crystal  symmetry  functional  result
TiCu6Al  P4/mmm  ML-r²SCAN  spin polarisation at the Fermi level 8 %
SrVCu6Br8Cl8  C2, monoclinic  ML-r²SCAN+U+rVV10  electron effective mass along [001] 9.0 mₑ
Ba2EuPtO6  Fm-3m  ML-r²SCAN  bulk modulus −V(∂P/∂V) 136 GPa
LiSn4(PO4)3  R3c, rhombohedral  ML-r²SCAN  predicted direct-gap volume deformation potential aV 0.93 eV